Surrogate-model predictions

estimated r2SCAN+rVV10 gives the Au(110)/ZrSe2(0001) interface (remark: this method failed a lab check: work of separation) a work of separation of 0.81 J/m².
estimated r2SCAN+rVV10 gives the Cs(110)/cubic ZnS(110) interface (remark: this method failed a lab check: work of separation) a work of separation of 0.48 J/m².